Neural-network predictions for materials that may not exist (not first-principles results):

With ML-r2SCAN+rVV10, we obtain for K2Ag2TeSe4 (C222) an average electron effective mass of 0.38 mₑ.
Calculations on MgV2O6 (P-31m) with ML-DFT (r2SCAN) yield a predicted VBM–CBM gap of 1.78 eV.